# A fitted model's guesses

formula, space group, case, theory, remark, ε(+/0) − Ev [eV]
Hf3Ni4Bi4, I-42m, Pb on Bi's site, ML-HSE06 hybrid DFT, further charges may be stable, 0.04